# Values estimated by a neural network for materials that may not exist

Q: What does ML-r²SCAN+rVV10 give for CsK3Zn4As2P2 (space group P-6m2) (at 300 K)?
A: The lattice thermal conductivity (c) is 1.07 W/(m K).

Task: estimate the ML-r²SCAN+U result for MgMn3O4 (space group Pnnm) (at 300 K).
Answer: lattice thermal conductivity (c) 10.9 W/(m K)

Q: What does ML-DFT (r2SCAN) give for SnMgCaO4 (space group Imma) (T/K = 300)?
A: The lattice thermal conductivity (c) is 8.0 W/(m K).

Task: estimate the ML-r²SCAN+rVV10 result for SrDy3Bi2Te9Au3 (space group R32) (at 300 K).
Answer: lattice thermal conductivity (c) 0.46 W/(m K)

Task: estimate the ML-DFT (r2SCAN) result for LiYC2N4 (space group P21/m) (T/K = 300).
Answer: lattice thermal conductivity (c) 5.4 W/(m K)

Task: estimate the ML-DFT (r2SCAN) result for MoCdF6 (space group R-3) (T/K = 300).
Answer: lattice thermal conductivity (c) 2.27 W/(m K)

Q: What does ML-DFT (r2SCAN) give for BeZnSi2P4 (space group I-4) (at 300 K)?
A: The lattice thermal conductivity (c) is 40 W/(m K).

Q: What does ML-r²SCAN+rVV10 give for ZnFSe3 (space group Cmc21) (T/K = 300)?
A: The lattice thermal conductivity (c) is 1.05 W/(m K).

Q: What does ML-DFT (r2SCAN) give for Rb3SrP2O8 (space group C2/m) (T/K = 300)?
A: The lattice thermal conductivity (c) is 1.00 W/(m K).

Q: What does ML-DFT (r2SCAN) give for GaHfTaO6 (space group P-31c) (at 300 K)?
A: The lattice thermal conductivity (c) is 5.8 W/(m K).

Q: What does ML-r²SCAN+rVV10 give for GdSr2Cl7 (space group P21/c) (T/K = 300)?
A: The lattice thermal conductivity (c) is 0.73 W/(m K).

Task: estimate the ML-DFT (r2SCAN) result for Ho2MgO4 (space group C2/m) (at 300 K).
Answer: lattice thermal conductivity (c) 3.6 W/(m K)

Q: What does ML-DFT (r2SCAN) give for Cd4SiGeB4O14 (space group C2/m) (at 300 K)?
A: The lattice thermal conductivity (c) is 4.0 W/(m K).

Task: estimate the ML-r²SCAN+rVV10 result for Rb2B2S7 (space group C2/c) (at 300 K).
Answer: lattice thermal conductivity (c) 1.00 W/(m K)

Q: What does ML-DFT (r2SCAN) give for ZnCa2Sr3As3P (space group Cc) (T/K = 300)?
A: The lattice thermal conductivity (c) is 1.45 W/(m K).

Task: estimate the ML-DFT (r2SCAN) result for LiBiO3 (space group P21/c) (T/K = 300).
Answer: lattice thermal conductivity (c) 3.9 W/(m K)

Q: What does ML-DFT (r2SCAN) give for BaHgBe2B2O6F2 (space group P-3) (T/K = 300)?
A: The lattice thermal conductivity (c) is 1.52 W/(m K).

Task: estimate the ML-DFT (r2SCAN) result for MgBa3Sb2O9 (space group P-1) (T/K = 300).
Answer: lattice thermal conductivity (c) 2.65 W/(m K)

Q: What does ML-r²SCAN+rVV10 give for CoPSe3 (space group C2/m) (at 300 K)?
A: The lattice thermal conductivity (c) is 1.05 W/(m K).

Task: estimate the ML-DFT (r2SCAN) result for Zn3BN3 (space group P4/mmm) (T/K = 300).
Answer: lattice thermal conductivity (c) 6.3 W/(m K)

Task: estimate the ML-r²SCAN+U result for Co2TeO3F2 (space group Pnma) (T/K = 300).
Answer: lattice thermal conductivity (c) 3.53 W/(m K)

Q: What does ML-DFT (r2SCAN) give for AgPF6 (space group P-1) (at 300 K)?
A: The lattice thermal conductivity (c) is 0.96 W/(m K).

Q: What does ML-r²SCAN+U give for SbMg2FeO6 (space group R3) (T/K = 300)?
A: The lattice thermal conductivity (c) is 12.4 W/(m K).

Task: estimate the ML-r²SCAN+U result for Mn3BeCuO8 (space group P-6m2) (at 300 K).
Answer: lattice thermal conductivity (c) 13.6 W/(m K)